Estimates, from a fitted model

ML-estimated characteristic Debye temperature [kelvin]
NaSm3H10 is 392
K2Ca2Ta3O10 is 440
Mn3Tc7 is 404
V5Ti intermetallic [Cmmm] is 375
Na2Si0.4H6Pt0.6O6 is 388
Ta0.49Ru1.51 intermetallic is 390
Hg3GeN is 116
Ir0.58Ru0.3528Pt0.0072Se2 is 266